1. amorphous Sc-Al-Zr-O (cation ratio Sc:Al:Zr = 87:9:4): ML-r²SCAN+rVV10 (remark: a learned potential made the glass) ΔEf -3.72 eV per atom
2. MgCdZn2Se4 (I-42m, no. 121), substitutional europium impurity at the zinc site, in the growth environment that most promotes this defect: ML-r²SCAN+rVV10 with HSE06 band edges (remark: further charges may be stable) defect formation energy E^f for a mid-gap Fermi level 1.35 eV
3. SrGa2Ge2O8 (P1, no. 1): ML-r2SCAN clamped-ion dielectric permittivity ε(∞) 2.88
4. rhombohedral Bi2Te2S(0001)/cubic AgBr(100) heterointerface: ML-r²SCAN+rVV10 with HSE06 band edges valence-band offset (Bi2Te2S minus AgBr) -0.03 eV
5. RbNaMgP2O7 (Cmc21, no. 36): ML-r2SCAN heat of formation -2.60 eV per atom
6. cuprite Cu2O(111)/tetragonal Sr4As2O(001) heterointerface: ML-r²SCAN+rVV10 with HSE06 band edges valence-band offset (Cu2O minus Sr4As2O) -0.45 eV
7. Pd(111)/ML MoSe2 contact: ML-r²SCAN+rVV10 with HSE06 band edges (remark: this method failed a lab check) n-type barrier height 1.01 eV
8. V2Mo4Al3C3 (C2/c, no. 15): ML-r2SCAN plasma energy ħω_p 3.59 eV